These calculated values have been blurred a little, so none is exact.

The approximate r2SCAN+rVV10 result for the ideal work of separation of monoclinic La2SiO5(010) with a cubic TbTe(100) overlayer (remark: this method failed a lab check: work of separation) is 0.8 J/m2.
According to approximate r2SCAN+rVV10, the ideal work of separation for cubic NdTe(100) with an orthorhombic TiB(210) overlayer equals about 1.92 J/m2.
With exchange and correlation described by approximate r2SCAN+rVV10, the ideal work of separation for cubic NbFeSb(110) with a tetragonal AgAlSe2(101) overlayer is about 1.64 J/m2.
With approximate r2SCAN+rVV10, the ideal work of separation for cubic SrF2(110) with a rhombohedral Ba3As2O8(01-12) overlayer is about 0.97 J/m2.
Turning to cubic ZnSe(100) with a cubic Cu(100) overlayer (remark: this method failed a lab check: work of separation), the approximate r2SCAN+rVV10 ideal work of separation amounts to 1.93 J/m2.
For reference, the approximate r2SCAN+rVV10 ideal work of separation for cubic VTc(110) with a cubic ZrMo2(110) overlayer is about 4.88 J/m2.
Within the approximate r2SCAN+rVV10 approximation, the ideal work of separation for tetragonal WO3(001) with a tetragonal CoPt(001) overlayer (remark: this method failed a lab check: work of separation) takes the value 1.7 J/m2.
In approximate r2SCAN+rVV10, the ideal work of separation associated with tetragonal V8N(100) with a cubic Ta(110) overlayer is 5.5 J/m2.
System: P-3m1 BaMg2Bi2(0001) on P-1 Mg2V2O7(001); functional: approximate r2SCAN+rVV10; ideal work of separation: about 0.09 J/m2.
When trigonal Hf2N2S(0001) with a hexagonal MoTe2(0001) overlayer is treated with approximate r2SCAN+rVV10, the ideal work of separation is about 0.3 J/m2.
The ideal work of separation that approximate r2SCAN+rVV10 assigns to a Bi(0001)/AlN(11−20) (wurtzite type) stack (remark: this method failed its lab check) is 0.61 J/m2.
The approximate r2SCAN+rVV10 prediction for the ideal work of separation of a Pd(001)/Sr-terminated SrMoO3(001) (cubic perovskite type) stack is 1.93 J/m2.
